Estimated by a model fitted to DFT

At the ML-predicted r²SCAN+rVV10 level, rhombohedral MoB2(10-11)/cubic NdSe(100) shows a work of interfacial separation of 2.3 J/m^2.
At the ML-predicted r²SCAN+rVV10 level, C15 LuIr2(110)/hexagonal Ru(0001) shows a work of interfacial separation of 4.4 J/m^2.
According to ML-predicted r²SCAN+rVV10, tetragonal TiAlN2(001) [rock salt (100)]/CsCl-type PrCd(111) has a work of interfacial separation of 1.5 J/m^2.
According to ML-predicted r²SCAN+rVV10, Ce(001) on LaScO3(010) (orthorhombic perovskite structure) (remark: this method failed a lab check: a work of adhesion's change between two substrates) has a work of separation (WoS) of 2.2 J/m^2.
At the ML-predicted r²SCAN+rVV10 level, R-3m Sr3P2O8(0001) on Pnma YScO3(110) shows a work of interfacial separation of 1.4 J/m^2.
At the ML-predicted r²SCAN+rVV10 level, monoclinic TaAs2(10-1)/orthorhombic YSi(111) shows a work of interfacial separation of 1.8 J/m^2.
At the ML-predicted r²SCAN+rVV10 level, tetragonal Y2BiO2(103)/hexagonal AuSn(10-10) shows a work of interfacial separation of 0.9 J/m^2.
At the ML-predicted r²SCAN+rVV10 level, hexagonal TaSi2(0001)/trigonal BaMg2Sb2(0001) (remark: this method failed a lab check: work of separation) shows a work of interfacial separation of 1.8 J/m^2.